Estimated by a model fitted to DFT

surrogate HSE06 gives a N-for-O substitution complexed with a Cu interstitial defect in ZnO an E_b ((N_O–Cu_i)^× from N_O′ + Cu_i^•, positive means attraction) of 0.97 eV. estimated HSE06 predicts that Si on O's site next to interstitial Fe in theta-Al2O3 (space group C2/m) has an E_b ((Si_O–Fe_i)^••••••• from Si_O^•••• + Fe_i^•••, positive means attraction) of -2.82 eV. ML-HSE06 gives substitutional Sb complexed with substitutional Y in Si (remark: shallow levels aren't counted) a (+/0) level's depth below the conduction band minimum of 0.94 eV. surrogate HSE06 gives a Cl-for-O substitution complexed with a W-for-Zr substitution in monoclinic ZrO2 (space group P2_1/c) (remark: shallow levels aren't counted) a (3+/2+) level relative to the valence band maximum of 2.72 eV. surrogate HSE06 predicts that Cd on B's site next to interstitial F in cubic BAs (space group F-43m) has an E_b (Fermi level in the middle of the gap, positive means attraction) of 0.12 eV. ML-HSE06 predicts that a Cu interstitial defect complexed with a K interstitial defect in low quartz (SiO2) has an E_b ((Cu_i–K_i)^× from Cu_i′ + K_i^•, positive means attraction) of 1.93 eV. estimated r2SCAN gives As_i diffusion in cuprite Cu2O (+3 charge state) a migration barrier of 0.82 eV. ML-predicted r2SCAN predicts that Ge migration by the interstitial mechanism in Si3N4 (space group P63/m) (β-phase, charge +4) has a migration barrier of 0.47 eV.